Estimated by a model fitted to DFT

Q: What does ML-r2SCAN+rVV10 give for Al (111) on a β-NaFeO2-structured MgSiN2 (100) substrate (remark: this method failed its lab check)?
A: The work of separation is 1.87 J/m².